Rough figures, taken from calculations and perturbed at random

{"formula": "fluorite CaF2", "case": "mobile interstitial Cr, q = +1, unpaired electrons: 5", "xc": "approximate r2SCAN", "remark": "r2SCAN's barrier changed by -0.31 eV from the smaller supercell to the larger, so it may not be converged in the cell's size", "rate-limiting migration barrier (in all three dimensions) [eV]": 1.87}
{"formula": "WS2", "sg": "P63/mmc", "case": "N_S-V_S pair with charge +1, bulk 2H", "xc": "approximate r2SCAN", "migration barrier (within the (0 0 1) plane) [eV]": 3.69}
{"formula": "MgO", "case": "In_int in the +1 charge state, rock-salt", "xc": "approximate r2SCAN", "migration barrier (in all three dimensions) [eV]": 1.15}
{"formula": "ZrO2", "sg": "P21/c", "case": "interstitially diffusing N, q = -3, monoclinic", "xc": "approximate r2SCAN", "remark": "The r2SCAN search in 96 sites also met a path whose top is at only about 1.2 eV", "migration barrier (within the (1 0 0) plane) [eV]": 2.01}
{"formula": "LiTaO3", "case": "interstitial Ti atom carrying total charge +4, rhombohedral", "xc": "approximate HSE06", "long-range migration barrier (in all three dimensions) [eV]": 3.15}
{"formula": "wurtzite zinc(II) oxide", "case": "diffusion of interstitial vanadium, q = +2, unpaired electrons: 3", "xc": "approximate DFT-HSE06", "remark": "In r2SCAN a form with the displaced host atom further from the guest, or the host further rearranged, lies up to 0.2 eV below the lowest compact form; At the lowest form or the saddle a carrier is only weakly bound, and spreads over much of the supercell", "migration barrier (within the (0 0 1) plane) [eV]": 0.84}
{"formula": "TiSi2", "sg": "Fddd", "case": "vacancy-mediated germanium diffusion, C54, on Si's site, paired with a vacancy of Si", "xc": "approximate r2SCAN", "long-range migration barrier (along [3 -1 0]) [eV]": 0.53}
{"formula": "ZnSe", "sg": "F-43m", "case": "Ar_i with charge 0, zinc-blende", "xc": "approximate r2SCAN", "migration energy (in all three dimensions) [eV]": 0.83}